Estimates, from a fitted model

Columns: ML-estimated thermal conductivity [W/(cm K)]; ML-estimated bulk modulus B [gigapascals]; ML-estimated atomic volume [Å³]
Mg0.984Ca1.008Fe0.005Mn0.003P0.1C1.9O6 is 0.054 100 10.7
Y<sub>3</sub>EuSe<sub>6</sub> is 0.0117 67 26
Ga<sub>0.564</sub>WN<sub>0.376</sub> (Pm-3m, #221) is 0.187 260 13.3
Bi<sub>2</sub>Cs<sub>3</sub>Br<sub>6</sub>Cl<sub>3</sub> (P-3m1, #164) is 0.00225 13 37
Cs2HgSnSe4 (I-42m) is 0.00454 18 34
MgSnAs2 (I-42d) is 0.055 55 27
indium(III) chloride (InCl<sub>3</sub>) is 0.0169 13 27
NaLaTi2S6 (R-3c) is 0.0080 58 21
MoMn2 is 0.103 190 13.0
Zn<sub>2</sub>Ni<sub>6</sub>Te<sub>3</sub>WO<sub>19</sub> is 0.0296 170 10.7
SnB4Se7 (Pmn21) is 0.0244 48 19.3
AlAs<sub>0.8</sub>P<sub>0.2</sub> is 0.260 77 22
MgLiSe is 0.083 43 19.3
Mg<sub>2</sub>TbAs<sub>2</sub> is 0.0442 58 23
Ni<sub>16</sub>Cd<sub>6</sub>As<sub>7</sub> is 0.133 140 14.0
Hf<sub>0.69</sub>Nb<sub>0.31</sub>B<sub>2</sub> (P6/mmm, #191) is 0.94 260 9.5
CuNb<sub>2</sub>ZrO<sub>8</sub> is 0.0218 160 11.4
Ag<sub>2</sub>MnTeO<sub>6</sub> is 0.0152 100 12.4
FeGa<sub>2</sub> (Fddd, #70) is 0.0347 130 13.6
NiZn<sub>2</sub> (Fddd, #70) is 0.67 120 13.0
DyLa<sub>3</sub>Se<sub>6</sub> is 0.0098 68 27
KPrW<sub>2</sub>O<sub>8</sub> is 0.0254 90 14.0
BiFTe is 0.0108 36 26
Ta<sub>4</sub>NbLi<sub>3</sub>O<sub>16</sub> is 0.0216 120 11.4
Pt<sub>0.85</sub>Rh<sub>0.15</sub>O<sub>2</sub> (I4<sub>1</sub>/amd, #141) is 0.171 210 11.1
ZrH<sub>5</sub>C<sub>5</sub>Cl<sub>3</sub> (P-1, #2) is 0.0213 9 14.6
LiCdSb is 0.0312 41 24
Hg<sub>0.59</sub>Zn<sub>0.41</sub>Te is 0.0101 44 31
Ba3Yb2V4O16 is 0.0218 80 15.1
NbAgC2O7 is 0.0142 52 12.3
Ge<sub>0.94</sub>Si<sub>0.06</sub>O<sub>2</sub> is 0.110 65 12.7
Li9BiTe6 is 0.0089 26 24